Surrogate-model predictions

According to ML-HSE06, mobile interstitial Mn in the +1 charge state in GaP (F-43m) (zinc-blende) has an energy barrier for diffusion (excluding formation) of 0.58 eV.

At the ML-predicted HSE06 level, the -2 state of Ta substituting In and migrating via a In vacancy in In2O3 (Ia-3) (bixbyite) shows an activation energy for migration of 2.98 eV.

At the estimated HSE06 level, mobile interstitial W in the +3 charge state in ZnSe (F-43m) (zinc-blende) shows a diffusion barrier of 1.37 eV.

At the surrogate r2SCAN level, interstitial Nb diffusion in MoS2 (P63/mmc) (bulk 2H, charge +1) shows a migration barrier of 1.4 eV.

At the ML-r2SCAN level, Bi on interstitial sites in charge state +3 in wurtzite AlN shows a long-range migration barrier of 1.66 eV.

At the ML-HSE06 level, interstitial Pd diffusion in SnO2 (P42/mnm) (rutile, charge +4) shows an activation energy for migration of 1.29 eV.

According to ML-estimated r2SCAN, F_As–V_As pair in the +3 charge state in zinc-blende AlAs has a diffusion barrier of 2.4 eV.

According to ML-r2SCAN, Al in interstitial configuration with charge +1 in ZnO (wurtzite) has a hopping barrier for long-range diffusion of 1.12 eV.

According to ML-HSE06, Br migration by the interstitial mechanism in CaF2 (Fm-3m) (fluorite-type, charge +3) has a rate-limiting migration barrier of 1.98 eV.

At the ML-r2SCAN level, the interstitial K atom in the +1 charge state in Ge (diamond-cubic) shows a migration barrier of 1.29 eV.

At the ML-estimated r2SCAN level, the +2 state of the interstitial Ca atom in WSe2 (bulk 2H) shows a rate-limiting migration barrier of 1.47 eV.

At the ML-HSE06 level, migration of the vanadium interstitial in hexagonal La2O3 (P-3m1, No. 164) (q=+1) shows a migration barrier of 1.26 eV.

According to ML-estimated r2SCAN, the interstitial Ni atom in the +1 charge state in Y2O3 (bixbyite) has a rate-limiting migration barrier of 0.88 eV.

According to ML-predicted HSE06, Li_int(+1) in bulk 2H-WS2 has a rate-limiting migration barrier of 0.56 eV.

According to estimated HSE06, Zr migration by the vacancy mechanism in SiC (F-43m) (3C, on C's site, paired with a vacancy of C, charge -1) has a migration barrier of 4.78 eV.

At the ML-estimated HSE06 level, C migration by the interstitial mechanism in Sc2O3 (Ia-3) (bixbyite, charge 0) shows a long-range migration barrier of 2.27 eV.

At the estimated r2SCAN level, He(i) [0] in zinc-blende ZnTe shows a migration energy of 0.67 eV.

According to surrogate r2SCAN, the +3 state of interstitial Fe atoms in HfZrO4 (Pc) (ordered ferroelectric) has a migration enthalpy of 2.52 eV.

According to estimated HSE06, Se(O) diffusing via V(O) carrying total charge 0 in hafnon, HfSiO4 has a migration energy of 4.38 eV.

At the estimated DFT (r2SCAN) level, vanadium diffusing interstitially in zinc blende indium phosphide (F-43m) (+2 charge state) shows a migration barrier of 1.38 eV.

According to ML-HSE06, As migration by the interstitial mechanism in ZrSiO4 (I41/amd) (zircon-type, charge +1) has an energy barrier for diffusion (excluding formation) of 0.58 eV.

According to ML-r2SCAN, B_int in the -1 charge state in Y3Al5O12 (garnet) has a long-range migration barrier of 1.26 eV.

At the ML-predicted HSE06 level, diffusing Br interstitials with charge -1 in zinc-blende ZnS shows a migration barrier of 0.75 eV.

According to ML-estimated r2SCAN, the Pd interstitial in the +1 charge state in polar orthorhombic HfO2 has a hopping barrier for long-range diffusion of 1.58 eV.